ML estimates for real and hypothetical materials (not calculations).

We ran an ML model of a dielectric-dependent hybrid+SOC on the NaTaO3/PbGe0.5Hf0.5O3 heterojunction, pseudomorphic on Ba0.5Pb0.5Zr0.5Ge0.5O3(001) (remark: this method failed a lab check) and found that its conduction band offset of PbHf0.5Ge0.5O3 with respect to NaTaO3 is 0.05 eV.

We ran an ML model of a dielectric-dependent hybrid+SOC on Ba0.5Ca0.5HfO3/Sr0.5Ca0.5ZrO3 on Sr0.5Ca0.5ZrO3(001) (remark: this method failed a lab check) and found that its conduction band offset of Sr0.5Ca0.5ZrO3 with respect to Ba0.5Ca0.5HfO3 is -0.01 eV.

We ran an ML model of a dielectric-dependent hybrid+SOC on SrHf0.5Sn0.5O3/K0.5Na0.5Ta0.5Nb0.5O3 on Sr0.5Pb0.5ZrO3(001) (remark: this method failed a lab check) and found that its conduction band offset of K0.5Na0.5Ta0.5Nb0.5O3 with respect to SrHf0.5Sn0.5O3 is -2.80 eV.

When the Ba0.5Sr0.5Zr0.25Hf0.75O3/AgTaO3 heterojunction, pseudomorphic on BaTiO3(001) is calculated with an ML model of a dielectric-dependent hybrid+SOC (remark: this method failed a lab check), the conduction band offset of AgTaO3 with respect to Ba0.5Sr0.5Zr0.25Hf0.75O3 is -1.65 eV.

We ran an ML model of a dielectric-dependent hybrid+SOC on KTa0.25Sb0.75O3/CaZrO3 on PbTiO3(001) (remark: this method failed a lab check) and found that its conduction band offset of CaZrO3 with respect to KTa0.25Sb0.75O3 is 3.29 eV.

When the AgNbO3/Sr0.5Ba0.5HfO3 heterojunction, pseudomorphic on SrTiO3(001) is calculated with an ML model of a dielectric-dependent hybrid+SOC (remark: this method failed a lab check), the conduction band offset of Ba0.5Sr0.5HfO3 with respect to AgNbO3 is 2.59 eV.

We ran an ML model of a dielectric-dependent hybrid+SOC on the SrHfO3/KTaO3 heterojunction, pseudomorphic on Sr0.5Pb0.5Zr0.5Sn0.5O3(001) (remark: this method failed a lab check) and found that its conduction band offset of KTaO3 with respect to SrHfO3 is -2.38 eV.

When the PbHfO3/BiScO3 heterojunction, pseudomorphic on SrSnO3(001) is calculated with an ML model of a dielectric-dependent hybrid+SOC (remark: this method failed a lab check), the conduction band offset of BiScO3 with respect to PbHfO3 is 0.02 eV.